The following values are all machine-learning estimates of the named functional's results, rather than calculations or measurements. Some random noise has been added.

At the ML-predicted HSE06 hybrid DFT level, the E_bind (neutral defects, energy cost of separating the pair) for Na on Si's site next to Ti on Si's site in diamond cubic Si (Fd-3m) is 1.9 eV.
In the ML-predicted r2SCAN+rVV10 description of Au (001) on NiSi (011) with Cl at a coverage of 2/3 ML between them (remark: this method has passed no lab check, and failed one on pairs that react), the relaxed work of separation (cost per unit area of detaching the film, with the impurity on the more favourable face) is 0.5 J m⁻².
With ML-predicted r2SCAN+rVV10, the relaxed separation work for the Mg (0001)/W-terminated W2B (001) junction incorporating F at 0.85 monolayer coverage (remark: this method has passed no lab check, and failed one on pairs that react) is 2.1 J m⁻².
Based on ML-predicted r2SCAN meta-GGA, the interface segregation energy for an interface between Hf2Cu and Ge (001) containing one B atom in an interstitial position (remark: an idealized interface) is estimated at -3.21 eV.
As for the In-Co pair (In_{Ge}–Co_{Si}) in zincblende SiGe (long-range-ordered alloy), the binding energy (positive if they attract) (between neutral defects) with ML-predicted HSE06 hybrid DFT comes out at about 0.8 eV.
[ML-predicted r2SCAN meta-GGA] The segregation energy for the Ti interstitial at the interface that Si (001) forms with Os (hcp) (remark: an idealized interface) is -2.5 eV.
At the ML-predicted HSE06 hybrid DFT level, the binding energy (positive if they attract) (between neutral defects) for the As-Ag pair (As$_{O}$–Ag$_{i}$) in bromellite (BeO) is 5.74 eV.
The ML-predicted HSE06 hybrid DFT number for the binding energy (positive if they attract) (between neutral defects) of Ru on Ge's site next to interstitial N in zinc-blende SiGe (F-43m, an ordered alloy) is 1.0 eV.
Checked the ML-predicted HSE06 hybrid DFT interstitial trapping energy (energy before capture minus energy after, neutral charge states throughout) for the Nb interstitial attached to a monovacancy with four In substituted in its first shell in germanium (Ge) and got about 1.6 eV.
For the relaxed work of separation (impurity left on the energetically preferred surface) for the Ru (0001)/MgO (110) stack with F at 0.45 monolayer coverage between the layers (remark: not checked against measurements), the ML-predicted r2SCAN meta-GGA value is 1.9 J m⁻².
For a pair made of the sulfur interstitial and the cobalt interstitial (S_i–Co_i) in Ge, we find the ML-predicted HSE06 hybrid DFT complex binding energy for neutral defects (isolated defects minus complex) to be 1.3 eV.
According to ML-predicted r2SCAN meta-GGA, the segregation energy (best interface site versus semiconductor bulk, negative values favour pile-up) for substitutional Ga at the SiGe (001) face beneath a layer of Tl (remark: an idealized interface) equals -0.3 eV.
The ML-predicted r2SCAN+rVV10 prediction for the work of separation of Re (0001) bonded to MoO2 (010) with F at 8.7 atoms per nm² in between (remark: this method has passed no lab check, and failed one on pairs that react) is 2.37 J m⁻².
Applied to Ni (001) deposited over 6.7 atoms/nm² of H on LiF (110) (remark: not checked against measurements), ML-predicted r2SCAN meta-GGA gives the film-substrate work of separation (including relaxation, with the impurity remaining on the surface where it is more stable) as about 0.47 J m⁻².
System: the ZrSi2/SiGe (110) heterointerface hosting Sb occupying one Si site (remark: an idealized interface); functional: ML-predicted r2SCAN meta-GGA; segregation energy per atom (most stable interface position minus a position inside the semiconductor): -1.3 eV.
The relaxed work of adhesion that ML-predicted r2SCAN meta-GGA assigns to Rh (001) in contact with tetragonal zirconia-structured HfO2 (101) across an interface containing 7.4 S atoms per square nanometre (remark: not checked against measurements) is 0.2 J m⁻².
Density functional theory with ML-predicted HSE06 hybrid DFT puts the cluster binding energy (isolated neutral vacancy and dopants minus the neutral cluster) for a monovacancy with three Ga and one Be substituted in its first shell in diamond cubic Si at about 5.27 eV.
